Surrogate-model predictions

We ran estimated r2SCAN+rVV10 on Ti8Se3(001) with a Na(110) overlayer and found that its work of separation W_sep is 1 J/m^2.

When P4/nmm ZrS(001) on Fm-3m ScS(100) is calculated with estimated r2SCAN+rVV10, the work of separation W_sep is 1.2 J/m^2.

When TaO2(100) with a Ti(0001) overlayer is calculated with estimated r2SCAN+rVV10, the work of separation W_sep is 4.3 J/m^2.

We ran estimated r2SCAN+rVV10 on Li3Sb(111) with a Ga2Te5(100) overlayer and found that its work of separation W_sep is 0.5 J/m^2.

When RuAl(100) with a TiSi(001) overlayer is calculated with estimated r2SCAN+rVV10, the work of separation W_sep is 5.5 J/m^2.

When W5Si3(110) with a SrPd2(110) overlayer is calculated with estimated r2SCAN+rVV10, the work of separation W_sep is 3.1 J/m^2.

We ran estimated r2SCAN+rVV10 on Fm-3m Mg2Sn(111) on Fm-3m Rb2TeCl6(111) and found that its work of separation W_sep is 0.6 J/m^2.

When SnS2(0001) with a Co2Al9(101) overlayer is calculated with estimated r2SCAN+rVV10 (remark: this method failed a lab check: work of separation), the work of separation W_sep is 1.9 J/m^2.

We ran estimated r2SCAN+rVV10 on Pm-3m RuAl(110) on I4/mmm Pa(101) and found that its work of separation W_sep is 4.8 J/m^2.

We ran estimated r2SCAN+rVV10 on Sr3V2O8(0001) with a hexagonal Co(0001) overlayer (remark: this method failed a lab check: work of separation) and found that its work of separation W_sep is 0.6 J/m^2.

When SrSiO3(10-1) with a GeSb2Te4(0001) overlayer is calculated with estimated r2SCAN+rVV10, the work of separation W_sep is 0.3 J/m^2.

When SrAg5(0001) with a HfTe3(001) overlayer is calculated with estimated r2SCAN+rVV10, the work of separation W_sep is 1.1 J/m^2.

We ran estimated r2SCAN+rVV10 on Fd-3m Bi2Ru2O7(111) on Pmn21 WTe2(001) and found that its work of separation W_sep is 0.7 J/m^2.

When In(101) on a Sc-terminated ScB2(0001) substrate is calculated with estimated r2SCAN+rVV10 (remark: this method has passed no lab check, and failed one on pairs that react), the work of separation W_sep is 2.3 J/m^2.

When CaCd2P2(0001) with a BaTiF6(10-10) overlayer is calculated with estimated r2SCAN+rVV10, the work of separation W_sep is 0.3 J/m^2.

We ran estimated r2SCAN+rVV10 on PdGa(100) with a TaO2(100) overlayer and found that its work of separation W_sep is 1.1 J/m^2.